Machine-learning estimates, not calculations

crystal	symmetry	case	functional	migration barrier [eV]
tetragonal zirconium oxide	P42/nmc, #137	diffusion of interstitial C, charge state 0	ML-r²SCAN	1.9
rhombohedral yttrium oxide fluoride	R-3m, #166	diffusion of interstitial Pd, charge state +1	surrogate HSE	1.66
4H-carborundum	P63mc, #186	diffusion of interstitial Cr, charge state +3	ML-r²SCAN	3.07
rutile stannic oxide	P42/mnm, #136	diffusion of interstitial Br, charge state +1	ML-HSE	0.56
fluorite-type calcium difluoride	Fm-3m, #225	diffusion of interstitial Sn, charge state 0	estimated HSE	0.86
rhombohedral lanthanum aluminum oxide	R-3c, #167	diffusion of interstitial Cu, charge state 0	estimated r²SCAN	1.27
Y3Al5O12	Ia-3d	Pd migration by the interstitial mechanism, garnet, charge 0	surrogate r²SCAN	0.58
cuprite dicopper oxide	Pn-3m, #224	diffusion of interstitial vanadium, charge state +1	surrogate HSE	0.8
polar orthorhombic hafnium dioxide	Pca21, #29	diffusion of interstitial Pd, charge state +1	surrogate HSE	1.8
corundum aluminium oxide	R-3c, #167	Li–vacancy pair moving on the Al sublattice, charge state -5	ML-estimated r²SCAN	2.2
zincblende zinc(II) sulfide	F-43m, #216	Al–vacancy pair moving on the Zn sublattice, charge state -1	estimated r²SCAN	1.62
InGaZnO4	P2/m	Si migration by the interstitial mechanism, ordered crystalline, charge +2	ML-estimated r²SCAN	1.26
magnesia (MgO)	-	Ti–vacancy pair moving on the Mg sublattice, charge state -1	ML-estimated r²SCAN	2.73
gallium(III) phosphide (GaP)	-	diffusion of interstitial Co, charge state +3	estimated HSE	1.15
rutile germanium oxide	P42/mnm, #136	diffusion of interstitial Mn, charge state 0	estimated r²SCAN	0.39
fluorite-type cobalt disilicide	Fm-3m, #225	Cr–vacancy pair moving on the Co sublattice	ML-estimated r²SCAN	2.45
zircon-type ZrSiO4	I41/amd, #141	As–vacancy pair moving on the O sublattice, charge state -1	estimated HSE	4.08
wurtzite beryllia	P63mc, #186	diffusion of interstitial Ru, charge state +1	ML-estimated r²SCAN	1.46
platinum (Pt)	-	Zr–vacancy pair moving on the Pt sublattice	surrogate r²SCAN	1.53
zinc(II) selenide (ZnSe)	-	diffusion of interstitial W, charge state 0	ML-HSE	1.23
gallium(III) antimonide (GaSb)	-	diffusion of interstitial N, charge state +1	surrogate HSE	0.95
bulk 2H-tungsten disulphide	P63/mmc, #194	diffusion of interstitial Re, charge state +1	estimated r²SCAN	1.31
germanium (Ge)	-	diffusion of interstitial Mn, charge state 0	estimated r²SCAN	0.31
orthorhombic disilicon dinitride oxide	Cmc21, #36	diffusion of interstitial Ti, charge state +3	ML-estimated HSE	0.95
bixbyite yttrium(III) oxide	Ia-3, #206	diffusion of interstitial Cl, charge state +1	ML-r²SCAN	1.58
indium(III) phosphide (InP)	-	diffusion of interstitial He, charge state +2	surrogate r²SCAN	1.03
tetragonal strontium titanium oxide	I4/mcm, #140	diffusion of interstitial P, charge state +1	surrogate r²SCAN	1.2
rhombohedral lithium metatantalate	R3c, #161	diffusion of interstitial As, charge state +3	ML-r²SCAN	1.89
W	Im-3m	Y migration by the vacancy mechanism, bcc, on W's site, paired with a vacancy of W	surrogate r²SCAN	2.16
zinc(II) oxide (ZnO)	-	Ge–vacancy pair moving on the Zn sublattice, charge state -2	ML-estimated r²SCAN	1.3
diamond-cubic carbon	Fd-3m, #227	diffusion of interstitial Ni, charge state +1	ML-r²SCAN	0.43
aluminium arsenide (AlAs)	-	diffusion of interstitial S, charge state -2	ML-HSE	1.37